Estimated by a model fitted to DFT

FeCo(110)/Au(100) was studied in ML-r2SCAN+rVV10, where its work of separation equals 3.4 J/m².

the interface between Ca(111) and Ta-terminated Ta₂N(101̄1) (ε-Fe2N type) was studied in ML-r2SCAN+rVV10 (remark: this method has passed no lab check, and failed one on pairs that react), where its work of separation equals 2.5 J/m².